Surrogate-model predictions

crystal & theory & remark & ideal work of separation [J m-2] \\
\hline
cubic DyH$_2$(111) on a tetragonal FePd(101) substrate & ML-r²SCAN+rVV10 & - & 2.3 \\
orthorhombic CuSe$_2$(001) on an orthorhombic Al$_4$CO$_4$(110) substrate & ML-r²SCAN+rVV10 & this method failed a lab check: work of separation & 0.5 \\
orthorhombic Ag$_3$Sn(001) on a hexagonal Co(10$\bar{1}$1) substrate & ML-r²SCAN+rVV10 & - & 2.7 \\
Y(0001) on an InTaO$_4$(010) (wolframite structure) substrate & ML-r²SCAN+rVV10 & this method failed a lab check: a work of adhesion's change between two substrates & 3.3 \\
hexagonal Tl(10$\bar{1}$1) on a hexagonal Ti(0001) substrate & ML-r²SCAN+rVV10 & - & 2.2 \\
cubic Cr(100) on a monoclinic MnPS$_3$(001) substrate & ML-r²SCAN+rVV10 & this method failed a lab check: work of separation & 2.3 \\
hexagonal MoN(11$\bar{2}$0) on a cubic Co$_2$FeSi(110) substrate & ML-r²SCAN+rVV10 & - & 3.8 \\
orthorhombic CoB(001) on a cubic PrB$_6$(111) substrate & ML-r²SCAN+rVV10 & - & 3.3 \\
C2/m Nb2Se(100) on Fm-3m Rb2PtCl6(111) & ML-r²SCAN+rVV10 & this method failed a lab check: work of separation & 0.9 \\
hexagonal TiB$_2$(0001) on a monoclinic BiVO$_4$(110) substrate & ML-r²SCAN+rVV10 & this method failed a lab check: work of separation & 3.7 \\
rhombohedral B$_{13}$C$_2$(0001) on a cubic ThTe(110) substrate & ML-r²SCAN+rVV10 & - & 2.8 \\
tetragonal Sr$_3$Ti$_2$O$_7$(001) on a cubic TlBr(100) substrate & ML-r²SCAN+rVV10 & - & 0.4 \\
I-42d CuGaTe2(110) on Fm-3m KCl(100) & ML-r²SCAN+rVV10 & - & 0.2 \\
Pmmn TaNi3(001) on P63/mmc Hf(10-11) & ML-r²SCAN+rVV10 & - & 4.6 \\
cubic CoSi$_2$(110) on a tetragonal Ti$_5$Te$_4$(100) substrate & ML-r²SCAN+rVV10 & - & 1.2 \\
monoclinic ZnV$_2$O$_6$(10$\bar{1}$) on a triclinic Te$_3$SeO$_8$(001) substrate & ML-r²SCAN+rVV10 & - & 0.4 \\
trigonal Ta$_2$N(11$\bar{2}$$\bar{1}$) on an orthorhombic CrB$_4$(001) substrate & ML-r²SCAN+rVV10 & - & 4.5 \\
tetragonal Sn(110) on a cubic ZrIr$_3$(111) substrate & ML-r²SCAN+rVV10 & - & 3.2 \\
Pbcn V2C(110) on Immm Li2PdO2(011) & ML-r²SCAN+rVV10 & this method failed a lab check: work of separation & 2.5 \\
rhombohedral Pt$_2$Te$_3$(0001) on a tetragonal HfGeO$_4$(001) substrate & ML-r²SCAN+rVV10 & this method failed a lab check: work of separation & 0.4 \\
tetragonal TiAl$_3$(112) on an orthorhombic CaAg(010) substrate & ML-r²SCAN+rVV10 & - & 1.5 \\
C2/c ZrMo2O8(001) on F-43m BeTe(110) & ML-r²SCAN+rVV10 & - & 0.7 \\
P4/nmm BiOI(001) on P63mc ZnS(10-10) [4H polytype] & ML-r²SCAN+rVV10 & - & 0.2 \\
Pm-3m ErMg(100) on I4/mmm Pt2Si(100) & ML-r²SCAN+rVV10 & - & 3.8 \\
I41/amd WB(001) on Pm-3m TmIn3(110) & ML-r²SCAN+rVV10 & - & 2.5 \\
cubic Co(110) on an orthorhombic InSbS$_3$(001) substrate & ML-r²SCAN+rVV10 & this method failed a lab check: work of separation & 2.4 \\
tetragonal TiAl$_3$(001) on a cubic Ti$_3$AlN(100) substrate & ML-r²SCAN+rVV10 & - & 3.2 \\
P63/mmc Ru(10-10) on P6/mmm ScB2(11-20) & ML-r²SCAN+rVV10 & - & 4.6 \\
cubic LaMg(111) on an orthorhombic SrCaGe(001) substrate & ML-r²SCAN+rVV10 & this method failed a lab check: work of separation & 1.2 \\
cubic K(111) on a hexagonal Hf$_5$Si$_3$(0001) substrate & ML-r²SCAN+rVV10 & - & 1.1 \\
orthorhombic Pd$_2$B(110) on a tetragonal Ga$_2$AsP(100) [zincblende (110)] substrate & ML-r²SCAN+rVV10 & this method failed a lab check: work of separation & 1.5 \\
rhombohedral RbTmS$_2$(0001) on a monoclinic Zn$_3$Mo$_2$O$_9$(001) substrate & ML-r²SCAN+rVV10 & - & 0.5 \\